Sc₅MgLu₅SiO₁₈ [Cm, monoclinic] | ML-HSE06 | optical permittivity ε_opt 3.57
NiSn₂O₅ (nickel tin oxide) [C2/c, monoclinic] | ML-HSE06 | optical permittivity ε_opt 4.06
ordered Ba₄In₁.₇₅Ga₀.₂₅Te₂S₅ [Pnma, orthorhombic] | ML-HSE06 | optical permittivity ε_opt 5.39
Cu2MnGeSe2S2 [C2] | ML-HSE06 | optical permittivity ε_opt 7.41
Li2LaGaO4 [I-42m] | ML-HSE06 | optical permittivity ε_opt 3.60
Fe2LuCrO6 [R3] | ML-r2SCAN+U and HSE06 | optical permittivity ε_opt 5.24
ZnZrO₃ (zinc zirconate) [R3̄, rhombohedral] | ML-r2SCAN | ion-clamped dielectric constant (r²SCAN) 4.52
MoHfLi₂Ba₃S₉ [I4₁/a, tetragonal] | ML-r2SCAN | ion-clamped dielectric constant (r²SCAN) 7.28
CuCdAlRb₂As₄ [Pbcm, orthorhombic] | ML-r2SCAN and r2SCAN+rVV10 | optical permittivity ε_opt 8.5
KBaF₃ (potassium barium fluoride) [Pm3̄m, cubic] | ML-HSE06 | optical permittivity ε_opt 1.96
K2Bi2US6 [C2/m] | ML-r2SCAN | ion-clamped dielectric constant (r²SCAN) 5.68
Al₂MgSiAs₄ [Pnnm, orthorhombic] | ML-r2SCAN and r2SCAN+rVV10 | optical permittivity ε_opt 8.6